# Predictions of a model fitted to DFT for real and hypothetical materials (not simulated directly)

At the ML-HSE06 + SOC level, the In0.375Al0.625As0.1875Sb0.8125/In0.5625Al0.3125Ga0.125Sb interface grown on In0.9375Ga0.0625Sb(001) (remark: this method failed a lab check) shows a hole barrier from the first layer into the second of -0.1 eV. At the ML-r2SCAN+rVV10 level, rhombohedral Cl3H45O3Si23 in R-3m, No. 166 shows an estimated band gap of 3.8 eV. At the ML-r2SCAN+rVV10 with HSE06 band edges level, an orthorhombic lanthanum yttrium oxide (100)/tetragonal tin dioxide (101) junction shows a valence offset (film less substrate) of 0.1 eV. At the ML-r2SCAN+rVV10 level, trigonal praseodymium(III) oxide (0001) on a wurtz-stannite Cu2CdSiSe4(010) substrate (remark: this method failed a lab check) shows a work of separation of 0.6 J/m². At the ML-GW (G0W0 from r2SCAN) level, rhombohedral Na4NbO12Sb3 in R3, No. 146 shows an estimated band gap of 5.1 eV. At the ML-r2SCAN+rVV10 with HSE06 band edges level, Pm-3m TbMg(110) on R-3m Ba3P2O8(0001) (remark: this method failed a lab check; 4f levels left out) shows an electron barrier of 1.9 eV. At the ML-hybrid DFT (HSE06) level, Ga on Sr's site in SrGa2S4 in Fddd (remark: further charges may be stable) shows a transition level above valence band (+1/0) of 1.4 eV. According to ML-RPBE, the (112) surface plane of tetragonal GaMn2Pt in P4/mmm, No. 123 has an adsorption energy of O by RPBE of -0.4 eV. According to ML-DFT (r2SCAN), orthorhombic NiOSSr in Pmn21, No. 31 has a shear modulus of 30 GPa. At the ML-r2SCAN+U level, orthorhombic Co3La4O10 in Fmm2, No. 42 shows a plasma frequency of 1.8 eV. According to ML-r2SCAN+rVV10 with HSE06 band edges, the 1L tin monoxide/antimony(01-12) interface (remark: this method failed a lab check) has an electron barrier of 1.9 eV. At the ML-DFT (r2SCAN) level, tetragonal Er2Ir15Ta3 in P4/mmm, No. 123 shows an energy of formation of -0.7 eV/atom. According to ML-r2SCAN+rVV10, orthorhombic AuBi4NiSn2 in Aea2, No. 41 has a shear modulus of 20 GPa. According to ML-r2SCANh, orthorhombic HgMoO6Ti in Pbcn, No. 60 has a static permittivity of 36. At the ML-r2SCAN+rVV10 with HSE06 band edges level, interstitial oxygen in tetragonal OSb2Sr4 in I4/mmm, No. 139 (in the growth regime where the defect forms most readily) (remark: further charges may be stable) shows a formation energy with Fermi level in mid gap of 1.4 eV. At the ML-r2SCAN with HSE06 band edges level, a vacant cadmium site in cubic Al2CdO4 in Fd-3m, No. 227 (in the growth regime where the defect forms most readily) (remark: further charges may be stable) shows a formation energy with Fermi level in mid gap of 2.3 eV. According to ML-r2SCAN+rVV10, rhombohedral Bi6PbSe10 in R-3m, No. 166 has a shear modulus of 21 GPa. According to ML-DFT (r2SCAN), Zr4Rh in I4/m has a plasma frequency of 4.2 eV. At the ML-r2SCAN+rVV10 level, rhombohedral GeS3Se in R-3m, No. 166 shows an energy of formation of 0.0 eV/atom. According to ML-r2SCAN+rVV10, Ga3AgAs2SO in Cc has a bulk modulus of 73 GPa. According to ML-DFT (r2SCAN), trigonal BaO6PaTa in P-31c, No. 163 has an estimated band gap of 3.9 eV. According to an ML model of a dielectric-dependent hybrid + SOC, the Ba0.5Ca0.5Hf0.25Ti0.75O3/potassium niobate interface grown on BaSnO3(001) (remark: this method failed a lab check) has an electron barrier from the first layer into the second of -0.6 eV. At the ML-RPBE level, the (02-21) surface plane of rhombohedral Pd3Rh2 in R-3m, No. 166 shows an adsorption energy of Cl by RPBE of -0.8 eV. According to ML-r2SCAN+rVV10 with HSE06 band edges, an orthorhombic molybdenum trioxide (100)/tetragonal barium tungstate (101) junction has a valence offset (film less substrate) of -2.0 eV. At the ML-r2SCAN+U level, orthorhombic BaCdH5 in P212121, No. 19 shows a mean electron mass of 1.2 m_e. At the ML-r2SCAN and HSE06 level, Zn3CoAl8O16 in P21 shows a static permittivity of 9. According to ML-r2SCAN+U and HSE06, trigonal Cl6GaInV in P312, No. 149 has an electronic permittivity of 3.4. According to ML-hybrid DFT (HSE06), the (010) surface of Al2Se3 in Cc (from the bulk band edges) has an ionization energy of 6.3 eV. According to ML-hybrid DFT (HSE06), monoclinic C12H18ClBO2 in P21, No. 4 has an estimated band gap of 5.0 eV. According to ML-DFT (r2SCAN), Ag2MgHfO4 in Pc has an electronic permittivity of 4.6. According to ML-r2SCAN+rVV10, Ta(110) on VC(110) (rock salt structure) (remark: this method failed a lab check) has a work of separation of 5.7 J/m². According to ML-r2SCAN+rVV10, triclinic Nb3O15Pa2 in P-1, No. 2 has a mean electron mass of 12 m_e.